| Formula | Functional | Density [g/cm³] |
|---|---|---|
| a-Al2O3-Ga2O3-Sc2O3 (44 mol% Ga2O3 and 6 mol% Sc2O3, balance Al2O3) | an ML model of a learned potential | 3.63 |
| a-Si0.8Y0.2O0.95N0.63 | an ML model of a learned potential | 3.23 |
| amorphous Mg40Si32La23Ti5 oxynitride with 23% N | an ML model of a learned potential | 3.99 |
| a-As41Te35Sb24 | an ML model of a learned potential | 5.62 |
| amorphous Sb16As18Ge11Se55 | an ML model of a learned potential | 4.57 |
| a-Si0.45Ti0.29Mg0.26O1.54N0.13 | an ML model of a learned potential | 2.99 |
| a-Te39Se37As15Ge9 | an ML model of a learned potential | 4.82 |
| amorphous S38Ta35Al27 oxide | an ML model of a learned potential | 4.23 |